Machine-learning estimates, not calculations

Q: What does ML-predicted HSE06 give for Al on B's site next to Si on B's site in cubic BAs?
A: The binding energy (positive if they attract) (Fermi level at mid-gap) is -0.04 eV.

Task: estimate the estimated HSE06 result for the Fe_i-K_i complex in polar orthorhombic HfO2.
Answer: energy lowering upon pairing, Fe_i(+3) + K_i(+1) → Fe_i–K_i(+4) -0.38 eV

Task: estimate the ML-r2SCAN result for Mg on the Ti site paired with a Ti vacancy in C54 TiSi2.
Answer: migration barrier 3.77 eV

Q: What does ML-estimated HSE06 give for the Si_Al-Y_Al complex in θ-Al2O3 (remark: shallow levels aren't counted)?
A: The transition level above valence band (+1/-1) is 5.93 eV.

Q: What does surrogate HSE06 give for diffusing Co interstitials with charge +1 in SiGe (F-43m) (ordered zinc-blende)?
A: The migration barrier is 0.62 eV.

Task: estimate the surrogate HSE06 result for the N_C substitutional defect as a nearest neighbour of Cu at an interstitial site in diamond.
Answer: Fermi-level-dependent binding energy at the valence band's top -1.05 eV

Task: estimate the ML-HSE06 result for substitutional Ga on the Si site next to substitutional O on the Si site in 4H-SiC.
Answer: binding energy (positive if they attract) (Fermi level at the conduction band's bottom) 0.02 eV

Task: estimate the surrogate HSE06 result for the nearest-neighbour pair of interstitial F and the Re-on-Ga substitution in wurtzite GaN (remark: shallow levels aren't counted).
Answer: thermodynamic 0/-1 level above the valence band 2.95 eV

Q: What does estimated HSE06 give for the first-neighbour pair formed by the Li interstitial and Y substituting for Ga in zinc-blende GaAs (F-43m)?
A: The fixed-charge binding energy (q = +1) is 0.1 eV.

Q: What does estimated HSE06 give for B on the Mg sublattice and the Zn_Mg substitutional defect side by side in rock-salt MgO (remark: shallow levels aren't counted)?
A: The position of the +2/+1 level above the VBM is 0.78 eV.

Task: estimate the ML-predicted r2SCAN result for Cl_i^-1 in Y2O3 (bixbyite).
Answer: long-range migration barrier 1.58 eV

Q: What does surrogate HSE06 give for the +4 state of Pd in interstitial configuration in ZrO2 (monoclinic)?
A: The migration barrier is 3.3 eV.